Rough figures, taken from calculations and perturbed at random

1. theta-Al₂O₃ (space group C2/m), substitutional hafnium on the aluminum site neighboring an oxygen vacancy (HfAl–VO): approximate HSE (0/1-) level relative to the valence band maximum 5.57 eV
2. monoclinic HfO₂, substitutional sulfur on the oxygen site neighboring substitutional scandium on the hafnium site (SO–ScHf): approximate HSE (remark: S_O–Sc_Hf(+5) may not be converged; a level of S_O–Sc_Hf may be missing) (5+/3+) level relative to the valence band maximum 0.99 eV
3. monoclinic HfZrO₄ (space group Pc), substitutional silicon on the hafnium site neighboring a zirconium vacancy (SiHf–VZr), an ordered alloy: approximate HSE (remark: the host may rearrange around Si_Hf–v_Zr(-1); Si_Hf–v_Zr(-4) may not be converged; Si_Hf–v_Zr can rearrange into a lower defect) (1-/4-) level relative to the valence band maximum 2.23 eV